Predictions of a model fitted to DFT for materials that may not exist

With ML-DD-RSH-CAM, we obtain for antisite Sb on the Te sublattice in CdGa4Sb4Te (No. 160) (remark: further charges may be stable) an acceptor ionization energy (0/−) of 0.01 eV.
With ML-DD-RSH-CAM, we obtain for a Se-on-Zn substitution in ZnGeN2 (No. 33) (remark: further charges may be stable) an acceptor ionization energy (0/−) of 3.11 eV.
With ML-HSE, we obtain for Br on O's site in CuOCN (R3m) (remark: further charges may be stable) an acceptor ionization energy (0/−) of 1.20 eV.
Calculations on B on Se's site in Tl2HfSe3 (P21/m) with ML-HSE (remark: further charges may be stable) yield an acceptor ionization energy (0/−) of 0.15 eV.
With ML-r2SCAN+rVV10 with HSE06 band edges, we obtain for a Li-on-Mg substitution in Sr2MgBiSb (No. 36) (remark: further charges may be stable) an acceptor ionization energy (0/−) of 0.00 eV.
Calculations on a missing O atom in B2Si4O11 (No. 2) with ML-r2SCAN+rVV10 with HSE06 band edges (remark: further charges may be stable) yield an acceptor ionization energy (0/−) of 6.84 eV.
With ML-r2SCAN with HSE06 band edges, we obtain for W on Ta's site in AgTaO3 (R-3c) (remark: further charges may be stable) an acceptor ionization energy (0/−) of 3.12 eV.
With ML-r2SCAN with HSE06 band edges, we obtain for antisite Ge on the Dy sublattice in Dy3CuGeSe7 (No. 173) (remark: further charges may be stable; 4f levels left out) an acceptor ionization energy (0/−) of 0.36 eV.